Estimates, from a fitted model

For each compound: ML-estimated ionization potential [eV]; ML-estimated melting temperature T_m [kelvin]; ML-estimated indentation hardness [GPa]; ML-estimated incompressibility [GPa]; ML-estimated mean atomic volume [Å³]
ZnH6NCl3O 7.9, 494, 0.74, 17, 13.10
SrZnBr4 8.0, 814, 0.58, 22, 31.3
CH6NSnCl2.4I0.6 (#7) 6.3, 424, 0.83, 11, 16.09
FeCu4S4 5.5, 1130, 2.43, 78, 16.68
MgSnP2 5.7, 1190, 4.84, 63, 24.7
TeI2 5.7, 544, 0.74, 13, 40.2
Ge0.97Si0.03S 5.6, 880, 1.60, 36, 20.9
Mg1.41Sn0.59N2 5.0, 1797, 9.8, 130, 12.18
RbOs3ICl12 6.8, 548, 1.36, 13, 27.2
Cs5SnAs3 2.2, 869, 1.23, 15, 40.9
LiCs2Sb 2.5, 842, 0.87, 13, 40.9
ZnPtS3 6.3, 1170, 3.71, 71, 18.49
Ni1.72Ag0.28GeS3 5.6, 1074, 4.42, 79, 17.13
SrSe0.97S0.03 5.3, 2260, 1.61, 47, 30.2
NaSmTe2 5.2, 1525, 1.29, 30, 32.5
CH6NSiBr3 6.7, 402, 0.90, 10, 16.31
Bi3HS4 5.5, 879, 1.01, 34, 23.1
SnPBr5 6.4, 445, 0.61, 13, 32.2
Li2Cu5Ge3.4Zr0.6O14 7.2, 1470, 5.8, 90, 11.53
K0.98Cu0.02Cl 7.2, 976, 0.112, 18, 31.3
ZnB2H2BrN3 6.8, 819, 3.31, 29, 12.99
SiH6CI3N 5.7, 479, 1.17, 10, 19.14
AlS 6.6, 1374, 2.46, 32, 20.9
Cs7Sn2Ir3Cl23 6.3, 770, 1.08, 13, 29.8
CsRb2As 1.8, 824, 0.60, 15, 39.8
CH6NPtBr3 6.2, 488, 1.12, 13, 15.07
Cs2.7Al0.3Sb2I9 5.7, 810, 0.51, 12, 45.6
Ca0.98Ba0.02SnO3 7.4, 2250, 8.8, 170, 12.40
Li0.9Zn0.3Ge1.7Ga0.1N3 6.4, 1606, 12.3, 140, 11.27
ZnSiSb2 5.0, 944, 5.6, 59, 27.0
ZrS1.6Se0.4 6.8, 1579, 2.33, 38, 23.1